| Compound | Space group | Theory | Predicted bandgap energy [eV] |
|---|---|---|---|
| NaCuHgZnBr6 | C2 | ML-r2SCAN+rVV10 | 1.06 |